Approximate values: calculated results with some random noise added.

Method: approximate r²SCAN+rVV10; property: work of separation per unit area; structure: an orthorhombic V₂MoO₈ (010)/trigonal HfS₂ (0001) stack; value: about 0.59 J/m².
The work of separation per unit area that approximate r²SCAN+rVV10 assigns to a tetragonal AgAlS₂ (101)/monoclinic MgV₂O₆ (001) stack is about 0.96 J/m².
Based on approximate r²SCAN+rVV10, the interface separation energy for Cd (0001) in contact with VB (111) (CrB type) is estimated at 1.84 J/m².
Our approximate r²SCAN+rVV10 estimate of the interface separation energy for Ni (111) in contact with MgO (110) (rock salt type) (remark: this method failed a lab check: a work of adhesion's change between two substrates) is 2.30 J/m².
Result for Os(0001) on LaOCl(001) (matlockite structure) (remark: this method failed a lab check: a work of adhesion's change between two substrates), approximate r²SCAN+rVV10 level, interface separation energy: about 0.81 J/m².
Evaluating the work of separation per unit area for a rock-salt MgO (100)/rock-salt NiO (100) stack with approximate r²SCAN+rVV10 gives 2.45 J/m².
Applied to Fm-3m Li2O(111) on Pnma LaInO3(110), approximate r²SCAN+rVV10 gives the work of separation per unit area as 0.8 J/m².
The approximate r²SCAN+rVV10 value of the work of separation per unit area for a rhombohedral NaScO₂ (0001)/rhombohedral SrCN₂ (01-12) stack is 0.56 J/m².
Note that the approximate r²SCAN+rVV10 work of separation per unit area for a bcc Nb (110)/tetragonal SrO₂ (001) stack (remark: this method failed a lab check: work of separation) is about 6.57 J/m².
In the case of a rhombohedral MoB₂ (01-12)/hexagonal Dy (0001) stack, the work of separation per unit area from approximate r²SCAN+rVV10 is about 3.4 J/m².
As for TiAl(101) on HfO2(110) (polar orthorhombic hafnia structure) (remark: this method failed a lab check: a work of adhesion's change between two substrates), the interface separation energy with approximate r²SCAN+rVV10 comes out at 1.80 J/m².
Using approximate r²SCAN+rVV10, we find that the work of separation per unit area for an orthorhombic FeP₂ (101)/monoclinic Al₂O₃ (100) stack is about 0.69 J/m².
The value we adopt for the approximate r²SCAN+rVV10 work of separation per unit area of Fm-3m PbSe(100) on P63mc AlN(10-10) is 0.4 J/m².
